Machine-learning estimates, not calculations

We ran ML-estimated HSE06 on interstitial H directly beside Cl at an interstitial site in 4H-SiC (remark: shallow levels aren't counted) and found that its (0/-2) level measured from the valence band maximum is 3.09 eV.
We ran surrogate HSE06 on a nearest-neighbor pair of a C atom occupying an O site and a B_Al substitution in α-Al2O3 in R-3c and found that its complex binding energy, B_Al(0) + C_O(+3) → B_Al–C_O(+3) is 2.69 eV.